crystal; symmetry; functional; crystal binding energy relative to isolated atoms [eV per atom]
triclinic MgGa2Si3O10; No. 2; ML-r²SCAN; 5.8
Mg6In5Ge; Cmmm; ML-r²SCAN; 2.3
trigonal NiPdAu2In2; No. 156; ML-r²SCAN; 3.6
orthorhombic YLaMg10; No. 47; ML-r²SCAN; 2.1
tetragonal La2Ce2GaH6Cl; No. 107; ML-r²SCAN; 3.7
cubic Pd6Cu2B; No. 225; ML-r²SCAN; 4.5
cubic LiTiPdGa; No. 216; ML-r²SCAN; 3.9
hexagonal LaTi3Si2; No. 191; ML-r²SCAN; 5.1
BaMo2O6; R3m; ML-r²SCAN; 5.8
tetragonal Ra2Sc2O5; No. 123; ML-r²SCAN; 6.1
orthorhombic Na7SrTi2Te2As6S4; No. 44; ML-r2SCAN+rVV10; 3.6
Ti8PdSn2; Immm; ML-r²SCAN; 4.6
Fe16NiPd3Rh4; I-4; ML-r²SCAN; 4.8
hexagonal RbOs2In9; No. 191; ML-r²SCAN; 3.2
monoclinic TlZnPS4; No. 15; ML-r²SCAN; 3.2
monoclinic Cu2TiO3; No. 8; ML-r²SCAN; 5.3
orthorhombic Ca3Pd2Sb3; No. 63; ML-r²SCAN; 3.8
tetragonal YbAsS4; No. 142; ML-r²SCAN; 3.7
orthorhombic CuTcO4; No. 33; ML-r²SCAN; 4.8
trigonal K3CaGe2Br9; No. 164; ML-r2SCAN+rVV10; 3.2
orthorhombic MgRh6Zn5; No. 71; ML-r²SCAN; 3.9
triclinic KBa2CaHf3TaO12; No. 1; ML-r²SCAN; 6.9
C14H9Cl2N; P-1; ML-r2SCAN+rVV10; 5.3
monoclinic Rb3Sc7Zr3S15; No. 8; ML-r²SCAN; 5.3